Crystal & Symmetry & Case & Theory & Remark & Result \\
\hline
LaMg2H7 & P41212 & (001) surface, from the bulk band edges & ML-DFT (r2SCAN) & - & ionization energy 5.27 eV \\
Ba2ZnS3 & C2/c & - & ML-DFT (r2SCAN) & - & clamped-ion permittivity ε$_∞$ computed with the r2SCAN functional 5.02 \\
AgTaS3 & Pnma & - & ML-DFT (r2SCAN) & - & directionally averaged lattice thermal conductivity κ$_l$ at room temperature for a monoisotopic composition (Peierls–Boltzmann equation, r2SCAN) 2.61 W/(m·K) \\
WSe2 & R3m & W on Se's site & ML-r2SCAN+rVV10 with HSE06 band edges & further charges may be stable & donor level (0/+1) above E$_v$ 0.52 eV \\
ZrNi$_3$ (0001) on CdAs$_2$O$_6$ (10-10) & - & - & ML-r2SCAN+rVV10 & this method failed a lab check & work of separation W$_{sep}$ 3.57 J m-2 \\
BaZr$_x$Sn$_{1-x}$O$_3$ (x = 0.5)–PbSnO$_3$ heterointerface, pseudomorphic on Ba$_{0.5}$Sr$_{0.5}$HfO$_3$(001) & - & - & an ML model of a dielectric-dependent hybrid with spin–orbit coupling & this method failed a lab check & E$_c$(PbSnO$_3$) - E$_c$(BaZr$_{0.5}$Sn$_{0.5}$O$_3$) -2.67 eV \\
monoclinic Ba$_8$B$_3$C$_8$(010) surface & #12 & - & ML-DFT (r2SCAN) & - & specific surface energy 0.49 J m-2 \\
a-PO$_{1.09}$N$_{0.27}$/GaN insulator-semiconductor interface & - & - & ML-r2SCAN with hybrid band edges & a learned potential made the glass; this method failed a lab check & E$_c$(P$_1$O$_{1.09}$N$_{0.27}$) - E$_c$(GaN) 4.36 eV \\
interface between largely disordered IrSr and a-HfO$_2$, interfacial oxygen 7 nm⁻² & - & - & ML-DFT (r2SCAN) & a learned potential made the glass & unrelaxed interfacial separation energy per unit area 3.05 J m-2 \\
Nb$_2$Se$_3$ (10-1) on In$_4$Te$_3$ (010) & - & - & ML-r2SCAN+rVV10 & this method failed a lab check & work of separation W$_{sep}$ 0.27 J m-2 \\
monoclinic TlAlO$_3$(111) surface & #12 & - & ML-DFT (r2SCAN) & - & ionization energy 6.61 eV \\
AgAs₂CuNa₄ & C2/m, #12 & pair of Cu_Ag and Ag_Cu antisite defects, charge: 0 & ML-DFT (r2SCAN) & - & site-exchange energy for two neighboring atoms 0.29 eV \\
crystalline MoNb on amorphous HfO2 & - & - & ML-DFT (r2SCAN) & a learned potential made the glass & unrelaxed interfacial separation energy per unit area 2.57 J m-2 \\
orthorhombic Er$_2$HfS$_5$ & #62 & $\mathrm{Mg_{Er}}$ defect & ML-hybrid DFT (HSE06) & further charges may be stable; 4f levels left out & acceptor level (-1/0) above E$_v$ 0.13 eV \\
tetragonal CuHg$_2$BS$_4$ & #82 & - & ML-hybrid DFT (HSE06) & - & predicted bandgap 1.28 eV \\
a-Sn$_{0.8}$Ga$_{0.2}$O$_{1.38}$N$_{0.35}$/4H-SiC insulator-semiconductor interface & - & - & ML-r2SCAN with hybrid band edges & a learned potential made the glass; this method failed a lab check & E$_c$(Sn$_{0.8}$Ga$_{0.2}$O$_{1.38}$N$_{0.35}$) - E$_c$(4H-SiC) -1.65 eV \\